Values estimated by a neural network (not first-principles results).

| crystal | functional | Schottky barrier Φn [eV] |
|---|---|---|
| Ba(110) on YF3(111) (β-YF3 structure) | ML-r2SCAN+rVV10 with HSE06 band edges | 2.20 |
| Pt3Sn(111) on top of Si3N4(0001) (β-silicon nitride structure) | ML-r2SCAN+rVV10 with HSE06 band edges | 4.29 |
| Pt(001) on top of NaTaO3(001) (orthorhombic perovskite type) | ML-r2SCAN+rVV10 with HSE06 band edges | 0.96 |
| Li(110) on top of La-ended La2SiO5(010) (X1 oxyorthosilicate type) | ML-r2SCAN+rVV10 with HSE06 band edges | 1.18 |